These calculated values have been blurred a little, so none is exact

| compound | symmetry | case | functional | transition level above valence band (+1/-2) [eV] |
|---|---|---|---|---|
| polar orthorhombic HfO2 | Pca21 | C substituting for O paired with Si substituting for Hf | approximate HSE06 hybrid DFT | 3.4 |